| Formula | Space group | Case | Theory | Remark | Result |
|---|---|---|---|---|---|
| tungsten(110) on a lanthanum scandate (001) substrate | - | - | ML-r2SCAN+rVV10 | this method failed a lab check | work of separation 2.08 J/m² |
| cubic lithium selenide (110) on M'-GdTaO4(010) | - | - | ML-r2SCAN+rVV10 with HSE06 band edges | 4f levels left out | valence offset (film less substrate) 2.84 eV |
| Ag3PSe4(100) surface | Pmn2_1, orthorhombic | from the bulk band edges | ML-DFT (r2SCAN) | - | ionization potential 5.44 eV |
| crystalline Nb3Pd on amorphous Al2O3 with 7 O/nm² between them | - | - | ML-DFT (r2SCAN) | a learned potential made the glass | unrelaxed work of separation 2.06 J/m² |
| a-SiCaBOx (Si:Ca:B = 63:26:11) | - | - | ML-DFT (r2SCAN) | a learned potential made the glass | static dielectric constant 6.17 |
| amorphous Hf86Mg14 oxide | - | - | ML-r2SCAN with HSE06's shift | a learned potential made the glass; this method failed a lab check | predicted Tauc gap 5.52 eV |
| Mn2AgAl | Fm-3m, cubic | - | ML-DFT (r2SCAN) | - | shear modulus 40.0 GPa |
| NiFeMoO4 | P4_122, tetragonal | - | ML-r2SCAN+U | - | formation energy -1.64 eV/atom |
| Fe8CoNiRh6 | P4/mmm | neutral Fe vacancy, Fe-rich | ML-DFT (r2SCAN) | - | formation energy 1.47 eV |
| Mn2MoO5(001) surface | I4_1/amd, tetragonal | - | ML-r2SCAN+U | - | ionization potential 5.36 eV |
| Zn2GeTeO6 | I4/m, tetragonal | - | ML-r2SCAN+U and HSE06 | - | electronic permittivity 4.50 |
| amorphous Ti0.9La0.1O1.95 on 4H-SiC | - | - | ML-r2SCAN with hybrid band edges | a learned potential made the glass; this method failed a lab check | electron barrier -0.40 eV |
| Al9Zn3Ag4Au8 | Cmmm, orthorhombic | - | ML-DFT (r2SCAN) | - | predicted band gap 0.00 eV |
| CaPdGe3 | I4mm, tetragonal | - | ML-DFT (r2SCAN) | - | predicted band gap 0.00 eV |
| YCuS2 | Pnma | In on Cu's site, in the growth that favours it most | ML-r2SCAN with HSE06 band edges | further charges may be stable | formation energy with Fermi level in mid gap 1.86 eV |
| Hf2V12Ga3SnW62 | Pmmm | - | ML-DFT (r2SCAN) | - | bulk modulus 286 GPa |
| tetragonal dimolybdenum boride (101)/tetragonal Ca4As2O(001) interface, lattice match 2 | - | - | ML-r2SCAN+rVV10 | this method failed a lab check | work of separation 1.78 J/m² |
| Y5TeS5(11-3) surface | C2/m, monoclinic | - | ML-DFT (r2SCAN) | - | adsorption energy of O by r2SCAN -1.12 eV |
| interface of β-AlGaO3 with β-AlIn0.5Ga0.5O3 grown on β-Al1.25In0.25Ga0.5O3(001) | - | - | an ML model of a dielectric-dependent hybrid + spin-orbit coupling | this method failed a lab check | electron barrier from the first layer into the second -0.85 eV |
| amorphous zirconia covered by PbCd3 | - | - | ML-DFT (r2SCAN) | a learned potential made the glass; this method failed a lab check | effective work function 3.99 eV |
| Zr3Hg2P4 | Immm | - | ML-DFT (r2SCAN) | - | predicted band gap 0.00 eV |
| amorphous In14Te75Se11 | - | - | ML-r2SCAN+rVV10 | a learned potential made the glass | Young's modulus 21.2 GPa |
| HfZr3O8 | P1, triclinic | Nb_Hf | ML-hybrid DFT (HSE06) | further charges may be stable | transition level above valence band (0/-1) 4.21 eV |
| interface of InAlP (In content 56.25%) with AlAsSb (Sb content 12.5%) grown on GaAs(001) | - | - | ML-HSE06 + spin-orbit coupling | this method failed a lab check | hole barrier from the first layer into the second -0.46 eV |